Approximate values: calculated results with some random noise added.

For a defect pair of germanium on the aluminum site and a vacancy on the nitrogen sublattice in 2H-aluminum nitride, the (+2/+3) level relative to the valence band maximum at the approximate PBE0 level of theory is about 0.58 eV.
System: a defect pair of boron on the silicon site and carbon on the nitrogen site in sinoite (disilicon dinitride oxide) (remark: B_Si–C_N can rearrange into a lower defect); functional: approximate r²SCAN; (-1/0) level relative to the valence band maximum: about 0.75 eV.
Approximate PBE0 puts the (0/+1) level relative to the valence band maximum for a vacancy of O next to a vacancy of O in hexagonal La2O3 (P-3m1) at 5.15 eV.
Evaluating the (0/+2) level relative to the valence band maximum for a defect pair of carbon on the boron site and a hydrogen interstitial defect in h-boron nitride with approximate HSE06 gives about 1.4 eV.
The approximate HSE06 number for the (-1/0) level relative to the valence band maximum of a defect pair of scandium on the hafnium site and tungsten on the hafnium site in m-hafnium oxide is 3.74 eV.
For reference, the approximate r²SCAN (-3/-2) level relative to the valence band maximum for a defect pair of aluminum on the silicon site and a vacancy on the oxygen sublattice in HfSiO4 (hafnium silicate) (I41/amd, #141) is 6.55 eV.
In the case of N on O's site next to N on O's site in HfSiO4 (I41/amd) (remark: the host may rearrange around N_O–N_O(+3)), the (+2/+3) level relative to the valence band maximum from approximate HSE06 is about 1.38 eV.
System: a defect pair of carbon on the oxygen site and titanium on the hafnium site in o-hafnium oxide (Pca21, #29); functional: approximate r²SCAN; (-3/-2) level relative to the valence band maximum: about 4.53 eV.
The approximate r²SCAN number for the (-2/0) level relative to the valence band maximum of a defect pair of a fluorine interstitial defect and a hydrogen interstitial defect in monoclinic hafnium oxide (P21/c, #14) (remark: F_i–H_i can rearrange into a lower defect) is 3.53 eV.
The short answer is that the approximate HSE06 (-2/-1) level relative to the valence band maximum for a defect pair of boron on the silicon site and carbon on the oxygen site in α-quartz silica is about 6.5 eV.
Approximate HSE06 predicts the (+1/+2) level relative to the valence band maximum for a defect pair of zirconium on the aluminum site and zirconium on the aluminum site in sapphire (alumina) to be 4.86 eV.
For a defect pair of carbon on the oxygen site and nitrogen on the oxygen site in baddeleyite-type hafnium oxide (remark: a level of C_O–N_O may be missing), the (-3/+1) level relative to the valence band maximum at the approximate r²SCAN level of theory is 2.79 eV.
In approximate PBE0, the (0/+1) level relative to the valence band maximum associated with Al on Zn's site next to Li on Zn's site in InGaZnO4 (P2/m, an ordered alloy) is about -0.01 eV.
Modelling a potassium interstitial defect in alpha-quartz silica (remark: the host may rearrange around K_i(-1)) with approximate PBE0, one finds that the (-1/+1) level relative to the valence band maximum is about 6.91 eV.
